Machine-learning estimates, not calculations

crystal; space group; case; method; remark; (+/0) charge transition level below the CBM [eV]
θ-Al₂O₃; No. 12; (As_Al–N_O) defect complex; surrogate HSE06; shallow levels aren't counted; 2.36